Formula & Symmetry & Theory & Remark & Highest optical phonon frequency at Γ [cm^-1] \\
\hline
AgIn(SO4)2 & C2/m, #12 & ML-DFT-r2SCAN & without LO-TO splitting & 1274 \\
antimony pentoxide & C2/m, #12 & ML-DFT-r2SCAN & without LO-TO splitting & 867 \\
Ag2Mg3F8 & C2/m, #12 & ML-DFT-r2SCAN & without LO-TO splitting & 493 \\
Nb3Ga & I-4, #82 & ML-DFT-r2SCAN & without LO-TO splitting & 265 \\
CoSnO3 & P4mm & ML-DFT-r2SCAN & without LO-TO splitting & 688 \\
Mg3CoIr3Rh3O20 & R32, #155 & ML-DFT-r2SCAN & without LO-TO splitting & 718 \\
V3W & P4/mmm, #123 & ML-DFT-r2SCAN & without LO-TO splitting & 296 \\
YTa11Ge9 & Immm, #71 & ML-DFT-r2SCAN & without LO-TO splitting & 302 \\
calcium titanium phosphate & P-1, #2 & ML-r2SCAN0 & without LO-TO splitting & 1289 \\
Ga3BAs4 & I-42m, #121 & ML-DFT-r2SCAN & without LO-TO splitting & 577 \\
BeB12H12 & P42/m & ML-DFT-r2SCAN & without LO-TO splitting & 2866 \\
FeCo4Ga5 & P4/mmm, #123 & ML-DFT-r2SCAN & without LO-TO splitting & 285 \\
NiAsS3 & C2/m & ML-r2SCAN+rVV10 & without LO-TO splitting & 401 \\
AuAl5S8 & F-43m, #216 & ML-r2SCAN+rVV10 & without LO-TO splitting & 466 \\
Ba2LaIn3SiBi3P4 & P-42m, #111 & ML-r2SCAN+rVV10 & without LO-TO splitting & 361 \\
Ca3Sn3S7 & C2, #5 & ML-DFT-r2SCAN & without LO-TO splitting & 315 \\
HgAlF5 & C2/c, #15 & ML-r2SCAN+U & without LO-TO splitting & 663 \\
Sc3V18Ag3S38 & P2_12_12_1, #19 & ML-DFT-r2SCAN & without LO-TO splitting & 453 \\
Sr6GaMo2O12 & R-3m, #166 & ML-DFT-r2SCAN & without LO-TO splitting & 781 \\
Mg2BAs2F13 & P-1, #2 & ML-DFT-r2SCAN & without LO-TO splitting & 1008 \\
Mg3Zn9Se4O8 & R3m, #160 & ML-r2SCAN+rVV10 & without LO-TO splitting & 593 \\
InSiS3 & P-1, #2 & ML-r2SCAN+rVV10 & without LO-TO splitting & 590 \\
Ba23Sr8VO32 & P4/mmm & ML-DFT-r2SCAN & without LO-TO splitting & 458 \\
NaHo3Au2S6 & P1, #1 & ML-DFT-r2SCAN & without LO-TO splitting & 353 \\
Bi(O2)F4 & P-1, #2 & ML-r2SCAN+rVV10 & without LO-TO splitting & 1949 \\
Cs2HgBr & Cmcm, #63 & ML-r2SCAN+rVV10 & without LO-TO splitting & 129 \\
GeVO3 & P-1, #2 & ML-r2SCAN+U & without LO-TO splitting & 776 \\
Tm2O2(SO4) & C2/c, #15 & ML-DFT-r2SCAN & without LO-TO splitting & 1188 \\
AlRuS4 & P21/c & ML-PBEsol+U & without LO-TO splitting & 464 \\
SrMg2Ga2N4 & C2/m, #12 & ML-DFT-r2SCAN & without LO-TO splitting & 711 \\
Sr2VWO6 & C2/m & ML-DFT-r2SCAN & without LO-TO splitting & 778 \\
Hf3Ga2N & P4_132, #213 & ML-DFT-r2SCAN & without LO-TO splitting & 513 \\